Estimated by a model fitted to DFT

formula  theory  work of interfacial separation [J/m²]
trigonal Ti6O(10-10) covered by orthorhombic Ni3B(001)  ML-estimated r²SCAN+rVV10  5.35
I4/mcm Zr2Si(101) on R-3m Ti5Al2C3(0001)  ML-estimated r²SCAN+rVV10  3.45